formula & method & remark & valence-band edge of the film above that of the substrate [eV] \\
\hline
CaPdF₆ (112̄0) on cubic GeTe (100), lattice match 3 & ML-r²SCAN+rVV10 with HSE06 band edges & - & -3.9 \\
CdSiAs₂ (101) on InP (110) & ML-r²SCAN+rVV10 with HSE06 band edges & - & 0.4 \\
P2/c GdTaO4(001) on P2/c MgWO4(010) & ML-r²SCAN+rVV10 with HSE06 band edges & 4f levels left out & 0.2 \\
AgAuF₄ (112) on MoSe₂ (0001) & ML-r²SCAN+rVV10 with HSE06 band edges & - & -1.7 \\
P63mc CdS(0001)B on P63mc ZnO(11-20), fit 3 & ML-r²SCAN+rVV10 with HSE06 band edges & - & 0.4 \\
SrCaSn (100) on hexagonal CdS (112̄0) & ML-r²SCAN+rVV10 with HSE06 band edges & - & 2.0 \\
GdInO₃ (101̄0) on TbPO₄ (100) & ML-r²SCAN+rVV10 with HSE06 band edges & 4f levels left out & 1.0 \\
R-3m Sb2Te3(0001) on Fm-3m SrO(100) & ML-r²SCAN+rVV10 with HSE06 band edges & - & 0.6 \\